Formula  Symmetry  System  Functional  Remark  Result
MgAlSiN3  P21  -  ML-r²SCAN  -  r2SCAN high-frequency relative permittivity 4.1
K1 S2 Sb1  P-1, #2  H_i, defect formation energy minimized over growth conditions  ML-r²SCAN+rVV10 with HSE06 band edges  further charges may be stable  formation energy ΔE_f with the Fermi level at the center of the bandgap 1.1 eV
Be2 Ge3 Mg4 N6 O3  P-1, #2  -  ML-HSE  -  high-frequency dielectric constant 3.9
Al1 Cu1 Ge1 Te3  Cm, #8  -  ML-r²SCAN and r²SCAN+rVV10  -  high-frequency dielectric constant 13